According to ML-r2SCAN+rVV10, As2 Ge1 Sr2 (space group P2_1/c) has a conduction-band effective mass of 0.53 m_e.
At the ML model of a dielectric-dependent hybrid + spin-orbit coupling level, LaScO3/BaSnO3 on SrTiO3(001) (remark: this method failed a lab check) shows a valence band offset (LaScO3 relative to BaSnO3) of 0.77 eV.
According to ML-r2SCAN meta-GGA, a dilute Y solute in Rh (space group Fm-3m) has a solution enthalpy referenced to the pure solute element of -1.12 eV.
At the ML-r2SCAN meta-GGA level, GdFeIr6 (space group P4/mmm) shows a shear modulus of elasticity of 117 GPa.